compound, space group, theory, static k value
Cs2PtF6, Pc, ML-r2SCAN meta-GGA, 5.5